None of the values below was calculated or measured; each is a machine-learned estimate of what the named method would yield. Some random noise has been added.

The predicted trap binding energy (last interstitial only, all species neutral, positive if trapped) for the complex formed when the Al interstitial joins a single Sb4V defect in diamond-cubic Ge (Fd-3m), using ML-predicted HSE06 hybrid DFT, is about 2.55 eV.
Modelling the complex formed by a Ge substitutional and Cl in an interstitial position in Si with ML-predicted HSE06 hybrid DFT, one finds that the pairing energy (positive means attraction) for neutral defects is 0.1 eV.
If you need the binding energy (energy cost of separating the pair) for neutral defects for the $\mathrm{Pt_{Si}}$-$\mathrm{Cr_{Si}}$ complex in zinc-blende SiGe (an ordered alloy), ML-predicted HSE06 hybrid DFT gives 0.8 eV.
For the complex formed by a H interstitial defect and a Fe-for-Ge substitution (H_i–Fe_Ge) in zinc-blende Si0.5Ge0.5 (No. 216, compositionally ordered alloy), the E_bind for neutral defects (positive = bound) expected from ML-predicted HSE06 hybrid DFT is about 2.3 eV.
Note that the ML-predicted HSE06 hybrid DFT interstitial trapping energy for the defect in elemental silicon (Si) made by adding an interstitial H atom to the vacancy-centred Ga2V cluster (remark: all defects neutral) is about 2.6 eV.
Checked the ML-predicted HSE06 hybrid DFT binding energy (positive if they attract) (between neutral defects) for the lanthanum-cobalt pair (La_Si–Co_Si) in Si (silicon) and got about 2.13 eV.
Question: For Si-I containing the Ni_i defect attached to a vacancy decorated with one Sb on adjacent substitutional sites (remark: all defects neutral), what is the interstitial trapping energy in ML-predicted HSE06 hybrid DFT? Answer: 3.43 eV.
Estimated incremental binding energy (separate cluster and interstitial minus the combined complex, all neutral) for the vacancy-centred S2V cluster in diamond cubic Si (Fd-3m) after capturing one Fe atom in an interstitial position (ML-predicted HSE06 hybrid DFT): about 2.5 eV.
The ML-predicted HSE06 hybrid DFT prediction for the E_b (neutral pair from neutral constituents, positive = bound) of Ag on Ge's site next to Cu on Ge's site in diamond-cubic Ge (Fd-3m) is 0.7 eV.
Estimated association energy (neutral defects, isolated defects minus complex) for a F–Au defect pair (F$_{\mathrm{Si}}$–Au$_{\mathrm{i}}$) in silicon (ML-predicted HSE06 hybrid DFT): 3.5 eV.
With exchange and correlation described by ML-predicted HSE06 hybrid DFT, the binding energy E_b (neutral pair from neutral constituents, isolated defects minus complex) for Be on Ge's site next to Sb on Si's site in zinc-blende SiGe (F-43m, an ordered alloy) is about 2.15 eV.
With ML-predicted HSE06 hybrid DFT, the cumulative binding energy for a complex of one vacancy and one Sb and two As on adjoining lattice sites in diamond cubic silicon (Fd3̄m) (remark: all defects neutral) is 4.7 eV.
The ML-predicted HSE06 hybrid DFT number for the interstitial trapping energy of Ni at an interstitial site trapped by a vacancy with two As on neighbouring lattice sites in diamond-cubic Ge (Fd-3m) (remark: all defects neutral) is 3.0 eV.
Our ML-predicted HSE06 hybrid DFT estimate of the pairing energy for neutral defects (energy cost of separating the pair) for interstitial Hf next to interstitial Zr in zinc-blende SiGe (F-43m, an ordered alloy) is about 1.3 eV.
This section concerns Hfᵢ–Zr(Si) in zinc blende Si₀.₅Ge₀.₅ (F4̄3m, #216, alloy with ordered site occupancy), whose E_b (neutral defects, positive = bound) in ML-predicted HSE06 hybrid DFT is 1.6 eV.
